Estimates, from a fitted model

For each compound: ML-estimated enthalpy of formation from the elements [eV/atom]; ML-estimated Debye temperature [kelvin]; ML-estimated modulus of rigidity [GPa]; ML-estimated melting point [K]; ML-estimated modulus of compression [GPa]
Fe2 V1: -0.12 494 91 1734 203
Mo3P5: -0.59 596 123 1831 211
H4 I2 O2 Sr1: -1.4 187 10.0 652 20.6
Er2 Na6 O20 Se3 V2: -2.1 374 27.2 1043 53
Sr7Cl2F12: -4.0 350 32.2 1514 66
Bi10.91Sm3.09ReO24.5: -1.8 262 33.6 1345 71
iodine trifluoride: -1.3 174 8.9 355 13.5
Fe1 In1 Lu3 S7: -1.6 261 30.7 1626 71
LuAg2: -0.29 232 37.4 1425 87
Dy24 Tm5: -0.06 180 25.0 1561 40.9
Ag2CoSnSe4: -0.30 179 14.9 971 46.5
HReS4: -0.29 192 10.5 720 16.6
calcium arsenide: -1.3 296 24.8 1797 44.5
yttrium dichloride: -2.3 239 14.9 1028 28.0
Li1 N1 Sr1: -0.60 372 30.9 1256 60
Cl6 Cs2 K1 Y1: -2.5 179 9.4 1131 17.9
Cd1 La2: -0.23 157 16.4 1082 35.3
Co3 Hg1 Ti1 Zr6: -0.29 272 40.2 1385 116
Ge2 Pd7: -0.45 272 49.4 1374 173
Ca9 O3 P1 Zr8: -1.1 313 31.8 1460 64
F4 Pt1 Rb2: -2.3 194 12.5 907 26.2
Cs1 S2: -0.9 132 5.6 718 12.2
As1 F8 La1: -3.1 250 14.8 613 30.2
Ge4 Li17: -0.33 415 20.8 975 27.8
Ge3 Na2 O7: -2.1 498 47.9 1359 95
Hg3 Zr5: -0.28 235 45.6 1590 105
Ba1 S4 Tl2: -0.9 162 13.0 925 29.1
RbAlH2CO5: -2.0 407 25.5 890 38.4
Cl5 Cs3 Pd1: -1.8 126 5.5 762 12.1
B15 C2 La3 Y2: -0.62 725 138 2749 173
Br1 O3: 0.03 210 10.0 335 13.4
Ce1 Cl1 Se1: -2.4 252 29.6 1629 63